Au5Ca6 in Immm
functional: ML-r²SCAN
absorption of a small sphere in water (400 to 700 nm): 48.4 μm²/μm³

Pd9VY2 in P4/mmm
functional: ML-r²SCAN
absorption of a small sphere in water (400 to 700 nm): 11.1 μm²/μm³

Sn3Si2Se in P-3m1
functional: ML-r2SCAN+rVV10
absorption of a small sphere in water (400 to 700 nm): 8.68 μm²/μm³

CrNbTb2Ge2 in P-1
functional: ML-r²SCAN
absorption of a small sphere in water (400 to 700 nm): 13.2 μm²/μm³